Machine-learning estimates, not calculations

{"compound": "tetragonal TiAl(101) on tetragonal KInTe₂(100)", "method": "ML-estimated r2SCAN+rVV10", "remark": "this method failed a lab check: work of separation", "work of separation [J/m²]": 1.1}
{"compound": "hexagonal Sr(0001) on TiSi₂(010) [Fddd]", "method": "ML-estimated r2SCAN+rVV10", "work of separation [J/m²]": 1.8}
{"compound": "orthorhombic Ru₄Si₃(001) on tetragonal CaZnF₄(001)", "method": "ML-estimated r2SCAN+rVV10", "remark": "this method failed a lab check: work of separation", "work of separation [J/m²]": 0.7}
{"compound": "cubic NbN(100) on cubic Ca₃PN(100)", "method": "ML-estimated r2SCAN+rVV10", "remark": "this method failed a lab check: work of separation", "work of separation [J/m²]": 1.4}
{"compound": "Be(0001)/LaGaO₃(100) (orthorhombic perovskite structure)", "method": "ML-estimated r2SCAN+rVV10", "remark": "this method failed a lab check: a work of adhesion's change between two substrates", "work of separation [J/m²]": 1.4}
{"compound": "Pnma Li3PO4(100) on Pmn21 Cu3AsS4(110)", "method": "ML-estimated r2SCAN+rVV10", "work of separation [J/m²]": 0.3}
{"compound": "W(110) [Im-3m] on tetragonal AgGaTe₂(110)", "method": "ML-estimated r2SCAN+rVV10", "remark": "this method failed a lab check: work of separation", "work of separation [J/m²]": 2.1}
{"compound": "hexagonal Nb₄AlC₃(0001) on cubic KF(100)", "method": "ML-estimated r2SCAN+rVV10", "remark": "this method failed a lab check: work of separation", "work of separation [J/m²]": 0.4}
{"compound": "cubic LaNi₂(110) on cubic Cu(100)", "method": "ML-estimated r2SCAN+rVV10", "work of separation [J/m²]": 3.2}
{"compound": "cubic Co(111) on cubic PrMg₂(110)", "method": "ML-estimated r2SCAN+rVV10", "work of separation [J/m²]": 3.1}
{"compound": "I4/mmm VNi3(001) on Pmc21 AlInN2(110) [wurtzite (10-10)]", "method": "ML-estimated r2SCAN+rVV10", "remark": "this method failed a lab check: work of separation", "work of separation [J/m²]": 2.9}
{"compound": "cubic SrF₂(111) on orthorhombic TaVO₅(010)", "method": "ML-estimated r2SCAN+rVV10", "work of separation [J/m²]": 0.5}
{"compound": "cubic Mo₃Si(111) on tetragonal TaAs(001)", "method": "ML-estimated r2SCAN+rVV10", "work of separation [J/m²]": 5}
{"compound": "hexagonal NbN(10-10) on rhombohedral TeO₃(11-20)", "method": "ML-estimated r2SCAN+rVV10", "remark": "this method failed a lab check: work of separation", "work of separation [J/m²]": 2.9}
{"compound": "I4/mcm W5Si3(110) on P4/mmm TiAl(101)", "method": "ML-estimated r2SCAN+rVV10", "work of separation [J/m²]": 4.1}
{"compound": "cubic C(100) on cubic RbCl(100)", "method": "ML-estimated r2SCAN+rVV10", "work of separation [J/m²]": 0.3}